Surrogate-model predictions

estimated DFT-HSE06 run on baddeleyite (ZrO2), In dopant on a Zr site next to a Mg dopant on a Zr site finished: binding energy for In_Zr[+] + Mg_Zr[+] → (In_Zr-Mg_Zr)[2+] (positive if bound) = 0.65 eV
surrogate DFT-HSE06 run on Te1 Zn1, C dopant on a Te site next to a Cd dopant on a Zn site finished: binding energy for C_Te[2−] + Cd_Zn[0] → (C_Te-Cd_Zn)[2−] (positive if bound) = 0.19 eV
ML-estimated DFT-HSE06 run on 4H-SiC, B dopant on a C site next to a Li interstitial finished: binding energy for B_C[0] + Li_i[+] → (B_C-Li_i)[+] (positive if bound) = 0.63 eV
estimated DFT-HSE06 run on 2H-MoS2, Cu dopant on a Mo site next to a Ge dopant on a Mo site finished: binding energy for Cu_Mo[2−] + Ge_Mo[−] → (Cu_Mo-Ge_Mo)[3−] (positive if bound) = -0.18 eV
ML-predicted DFT-HSE06 run on diamond cubic Si (space group Fd-3m), interstitial Be next to interstitial Mn finished: binding energy for Fermi energy at mid-gap (positive if bound) = 1.17 eV
ML-estimated DFT-HSE06 run on fluorite CaF2, Re dopant on a Ca site next to a Zn dopant on a Ca site finished: binding energy for Re_Ca[+] + Zn_Ca[0] → (Re_Ca-Zn_Ca)[+] (positive if bound) = 0.42 eV
ML-DFT-HSE06 run on alpha-quartz SiO2, Ag dopant on a Si site next to a C dopant on an O site finished: binding energy for Ag_Si[−] + C_O[2+] → (Ag_Si-C_O)[+] (positive if bound) = 7.93 eV
ML-predicted DFT-HSE06 run on CuAu-I ordered InGaAs2 (space group P-4m2), Ba on Ga's site next to Zr on In's site, an ordered alloy finished: binding energy for Ba_Ga[+] + Zr_In[+] → (Ba_Ga-Zr_In)[2+] (positive if bound) = 0 eV
estimated DFT-HSE06 run on C-type Y2O3, Ga dopant on an Y site next to a N interstitial finished: binding energy for Ga_Y[0] + N_i[0] → (Ga_Y-N_i)[0] (positive if bound) = 0.85 eV
ML-estimated DFT-HSE06 run on alpha-Al2O3 (space group R-3c), C on O's site next to Fe on Al's site finished: binding energy for C_O[+] + Fe_Al[0] → (C_O-Fe_Al)[+] (positive if bound) = 1.81 eV
surrogate DFT-HSE06 run on wurtzite GaN (space group P63mc), interstitial O next to interstitial O finished: binding energy for O_i[0] + O_i[+] → (O_i-O_i)[+] (positive if bound) = 0.93 eV
estimated DFT-HSE06 run on InGaZnO4 (space group P2/m), Hf on Zn's site next to Sc on Ga's site, an ordered alloy finished: binding energy for neutral pair from neutral constituents (positive if bound) = 0.14 eV
ML-predicted DFT-HSE06 run on rutile GeO2 (space group P4_2/mnm), Na dopant on a Ge site next to a H interstitial finished: binding energy for Fermi energy at the valence band edge (positive if bound) = 0.54 eV
surrogate DFT-HSE06 run on wurtzite AlN (space group P63mc), Ga on Al's site next to Sn on Al's site finished: binding energy for Ga_Al[0] + Sn_Al[+] → (Ga_Al-Sn_Al)[+] (positive if bound) = 0 eV
estimated DFT-HSE06 run on Hf1 O2 (space group Pca2_1), Mn dopant on a Hf site next to a W dopant on a Hf site finished: binding energy for Mn_Hf[3−] + W_Hf[3−] → (Mn_Hf-W_Hf)[6−] (positive if bound) = -0.86 eV
ML-DFT-HSE06 run on ordered Hf0.5Zr0.5O2 (space group Pc), Ga dopant on a Hf site next to a Ta dopant on a Zr site, modeled as an ordered alloy finished: binding energy for Ga_Hf[0] + Ta_Zr[+] → (Ga_Hf-Ta_Zr)[+] (positive if bound) = 0.18 eV